Estimates for ideal, clean interfaces

ML-r2SCAN+rVV10 predicts that mercury polonide (110) covered by TmIn3 (110) has a work of separation W_sep of 1.82 J/m^2.